# Estimates from a network trained on simulations (not calculations)

B1 O6 Sb1 Zr1 (space group #74) was studied in ML-r2SCAN+rVV10, where its ΔEf equals -2.53 eV per atom.
Within ML-DFT-r2SCAN, O8 Sr2 Zr3 (space group #12) is found to have a ΔEf of -3.58 eV per atom.
CuNi2S4 (space group Fd-3m) was studied in ML-DFT-r2SCAN, where its ΔEf equals -0.42 eV per atom.
Ba1 Fe2 Ni2 O6 (space group #139) was studied in ML-r2SCAN+U, where its ΔEf equals -1.75 eV per atom.